# Output of a DFT surrogate for possibly hypothetical materials (not first-principles results)

Compound	Symmetry	Functional	Remark	Result
amorphous Ca51Hf49 oxynitride with 30% N	-	ML-r2SCAN+rVV10	a learned potential made the glass	formation energy -2.85 eV/atom
InP–In0.625Ga0.375P heterointerface, pseudomorphic on GaAs(001)	-	ML-HSE06+SOC	this method failed a lab check	hole barrier from the first layer into the second 0.13 eV
Ta2CAl	P63/mmc, No. 194	ML-r²SCAN	-	resistivity at 300 K 14.9 μΩ cm
GaY2Si	Amm2, No. 38	ML-r2SCAN+rVV10	-	bulk modulus 84 GPa